Learned estimates of DFT results for known or invented materials.

ML-r2SCAN predicts that ordered Hf₀.₅Ti₁.₅CSe (space group P3m1) has a shear modulus G of 124 GPa.
ML-r2SCAN predicts that AlZr7N8 (space group P-6m2) has a shear modulus G of 149 GPa.
ML-r2SCAN+rVV10 predicts that PrCd2Sb (space group P4/mmm) has a shear modulus G of 30.7 GPa.
ML-r2SCAN+rVV10 gives TiSiMoO₇ (space group Cccm) a shear modulus G of 57 GPa.